UNi8 (#139) was studied in ML-r²SCAN, where its bulk modulus B0 equals 197 GPa.

Within ML-r²SCAN, Ba2Os2Ga2N (#12) is found to have a bulk modulus B0 of 57 GPa.

La2Ir4ThAs3 (#115) was studied in ML-r²SCAN, where its bulk modulus B0 equals 146 GPa.

Within ML-r²SCAN, Rh6BeAl5 (P4/mmm) is found to have a bulk modulus B0 of 219 GPa.

Zn5Au6Ge (#71) was studied in ML-r²SCAN, where its bulk modulus B0 equals 120 GPa.

Nb5Pt4Au (P4/mmm) was studied in ML-r²SCAN, where its bulk modulus B0 equals 235 GPa.

La5Zn4Sn (#123) was studied in ML-r²SCAN, where its bulk modulus B0 equals 50.7 GPa.

Within ML-r2SCAN+rVV10, Ge10H12Cu2N10O2 (P21/c) is found to have a bulk modulus B0 of 28.1 GPa.

PdAu2Al6 (#71) was studied in ML-r²SCAN, where its bulk modulus B0 equals 117 GPa.

Within ML-r²SCAN, TaRhCo (#8) is found to have a bulk modulus B0 of 232 GPa.

CaCo2Mo3F25 (P-1) was studied in ML-r2SCAN+U, where its bulk modulus B0 equals 16.2 GPa.

Within ML-r2SCAN+rVV10, Sr2MgWO6 (#14) is found to have a bulk modulus B0 of 148 GPa.